Cs3Bi7Te12 [Cm], neutral Te vacancy defect (Vac_Te), Te-rich by ML-r²SCAN+rVV10 -> formation energy E_f 1.6 eV
single-layer MoSSe (S side down) contacted by Ti3C2Cl2 by ML-r²SCAN+rVV10 -> unrelaxed work of adhesion 0.3 J/m²
MAX-phase Ti2AlN(0001) on top of tetragonal TaP(001), lattice match 3 by ML-r²SCAN+rVV10 (remark: this method failed a lab check) -> ideal work of separation 5.4 J/m²
a-Hf0.49Si0.38Sr0.13O0.877N0.662 by ML-r²SCAN+rVV10 (remark: a learned potential made the glass) -> E 127 GPa
amorphous 67La2O3·33Nb2O5 by ML-r²SCAN+rVV10 (remark: a learned potential made the glass) -> energy of formation from the elements -3.5 eV/atom
Ti2MoP2 [P4/mbm] by ML-r²SCAN, quasi-harmonic to first order -> mean linear thermal expansion coefficient at room temperature from r2SCAN 8 ×10⁻⁶ K⁻¹
Cd3PI2 [P-3m1], temperature: 300 by ML-DFT (r2SCAN) -> average LTC at room temperature excluding isotope scattering, from r2SCAN Boltzmann transport calculations 0.5 W/mK
NbFeAs (100) [F-43m], from the bulk band edges by ML-hybrid DFT (HSE06) -> ionization energy 4.2 eV
MgTi2SnTeW6O22 [P-1] by ML-r²SCAN+U and HSE06 -> ε_inf 5.7
amorphous 61.1TiO2·19.8Nb2O5·19.2SiO2 by ML-r²SCAN+rVV10 (remark: a learned potential made the glass) -> mass per unit volume 3.8 g/cm^3
single-layer antimonene contacted by Ni(100) by ML-r²SCAN+rVV10 -> unrelaxed work of adhesion 2.0 J/m²
NbPd3Al2 [P4/mmm] by ML-DFT (r2SCAN) -> α_V/3 at room temperature 11 ×10⁻⁶ K⁻¹
K2EuBr4 [Pbam] by ML-DFT (r2SCAN) -> bulk modulus B 17 GPa
Zn3Mo2O9 [P21/m], Br on O's site by ML-hybrid DFT (HSE06) (remark: further charges may be stable) -> (0/+) CTL above the VBM 3.1 eV
Nb2MoAu (110) [P4/mmm] by ML-DFT (r2SCAN) -> work function φ 4.4 eV
GaN(000-1) contacted by AuCu3 by ML-DFT (r2SCAN) -> interfacial energy per unit area (γ_int) 1.5 J/m²
BiMg2GaO6 [P1], Mg vacancy defect (Vac_Mg), in the growth that favours it most by ML-r²SCAN with HSE06 band edges (remark: further charges may be stable) -> formation energy with the Fermi level at midgap 4.0 eV
Al0.5625Ga0.4375As/In0.75Al0.25P interface (substrate: GaAs(001)) by ML-HSE06 + SOC (remark: this method failed a lab check) -> VBO (Al0.5625Ga0.4375As relative to In0.75Al0.25P) 0.2 eV
Ba10Li7Sb7AuI5Cl42 [C2] by ML-G0W0 with spin-orbit coupling -> estimated band gap 3.4 eV
HgNbO3 [P41212] by ML-DFT (PBEsol) -> estimated band gap 2.3 eV
ThSi (thorium monosilicide) [Cmcm], (010) surface plane by ML-RPBE -> OH adsorption energy (RPBE) -1.6 eV
Sr3O4 [P-1] by ML-DFT (r2SCAN) -> estimated band gap 3.5 eV
Na4MnPbCl12 [Pccm] by ML-r²SCAN+U -> hole effective mass m_p* 5 mₑ
Ba2CdCl6 [P21/c] by ML-r²SCAN+rVV10 -> heat of formation -2.5 eV/atom